Output of a DFT surrogate for possibly hypothetical materials (not first-principles results).

Zn2YBaGe2(20-21) slab in P6_3/mmc; an ML model of the study of adsorption in HSE06 (starting from r2SCAN's structures); CO adsorption energy (HSE06) -1.00 eV
P6_3/mmc potassium phosphide (10-10)/F-43m zinc selenide (110); ML-r2SCAN+rVV10 with HSE06 band edges; VBO (K3P relative to ZnSe) 2.02 eV